Surrogate-model predictions

Within estimated HSE06, a complex of C in place of one O atom and Sn at an Al site in α-Al2O3 is found to have a binding energy (positive if they attract) (C_O(0) + Sn_Al(+1) → C_O–Sn_Al(+1)) of 0.84 eV. A complex of Si substituting for Ga and Mn at an interstitial site at nearest-neighbour separation in β-Ga2O3 was studied in ML-estimated HSE06, where its binding energy (positive if they attract) (Si_Ga(+1) + Mn_i(0) → Si_Ga–Mn_i(+1)) equals -0.02 eV.